Predictions of a model fitted to DFT for possibly hypothetical materials (not first-principles results).

compound; symmetry; functional; result
BaSi6; Cmcm; ML-r²SCAN; bulk modulus B 74 GPa
Hf3CdPt4Bi; R3m; ML-r²SCAN; E_f -0.88 eV per atom